Machine-learning estimates, not calculations

At the ML-HSE06 level, substitutional Al on the N site paired with an interstitial Li atom at nearest-neighbour distance in wurtzite AlN in P63mc (remark: shallow levels aren't counted) shows a transition level for 0/-1 relative to the VBM of 4.01 eV.
At the estimated HSE06 level, interstitial C next to interstitial F in C in Fd-3m (remark: shallow levels aren't counted) shows a transition level above valence band (+1/0) of 0.2 eV.
At the ML-HSE06 level, a vacancy of Si next to interstitial Cr in diamond cubic Si (remark: shallow levels aren't counted) shows a ε(+1/0) above the valence band maximum of 0.27 eV.
At the ML-HSE06 level, the 1NN complex of Ta occupying one Ce site with Si substituting for Ce in ceria (CeO2) in Fm-3m shows a complex binding energy, Si_Ce(0) + Ta_Ce(-1) → Si_Ce–Ta_Ce(-1) of 0.33 eV.
At the surrogate HSE06 level, substitutional Mg on the Hf sublattice beside Ag replacing a Hf atom in baddeleyite-type HfO2 shows a binding energy for E_F pinned at the host's own trapped hole's level of 0.39 eV.
At the ML-HSE06 level, interstitial Pt in charge state 0 in fluorite CaF2 shows a migration barrier of 1.06 eV.
At the ML-estimated HSE06 level, the nearest-neighbour configuration of Sn occupying one W site and substitutional C on the S site in 2H-WS2 in P63/mmc shows a stabilization energy of the pair in C_S(-1) + Sn_W(-1) → C_S–Sn_W(-2) of 0.28 eV.
According to ML-predicted HSE06, the Pt interstitial carrying total charge +1 in InP (zinc-blende) has an energy barrier for diffusion (excluding formation) of 0.67 eV.
According to estimated HSE06, K at an interstitial site and Co at an interstitial site on neighbouring sites in baddeleyite (ZrO2) has a binding energy (positive if they attract) (between neutral defects) of 0.73 eV.
According to ML-predicted HSE06, one Mo atom in place of a host Ti atom with Mg occupying one Sr site as its nearest neighbour in tetragonal SrTiO3 has a neutral complex dissociation energy of -0.04 eV.
According to ML-estimated HSE06, the Sn_C substitutional defect and a single Si vacancy side by side in 4H-SiC has a binding energy with pair and constituents neutral of 4.47 eV.
At the ML-HSE06 level, S on the N sublattice and Se occupying one N site on neighbouring sites in h-BN (remark: shallow levels aren't counted) shows a thermodynamic charge transition level (+2/+1) from the valence band of 3.69 eV.